Output of a DFT surrogate (not simulated directly)

With ML-r2SCAN, we obtain for MgHf4O9 (C2/m, no. 12) an isochoric specific heat at 298 K of 0.30 J/(g K).
With ML-r2SCAN+rVV10 with HSE06 band edges, we obtain for a film of Ta2C(01-11) on BiOF(001) (remark: this method failed a lab check) a hole barrier of 3.7 eV.
With ML-r2SCAN+rVV10, we obtain for Rb2ZnSe2 (C2/m, no. 12) an electron density of states mass of 0.3 m_e.
With ML-r2SCAN, we obtain for HfZrNiIn (P4mm) an absorption of a small sphere in water (400 to 700 nm) of 13 μm²/μm³.
With ML-r2SCAN+U and HSE06, we obtain for CdNiGe2O6 (C2/c, no. 15) a highest polar longitudinal frequency of 883 cm-1.
With ML-r2SCAN+rVV10, we obtain for ScPdSb (Pnma, no. 62) a volume of 20 Å³ per atom.
Calculations on La3Ni2In3 (P-62m, no. 189) with ML-r2SCAN yield a lowest plasma frequency of 2.7 eV.
Calculations on Cu4GeS6 (C222) with ML-r2SCAN+U+rVV10 yield a largest atomic moment of 0.27 μB.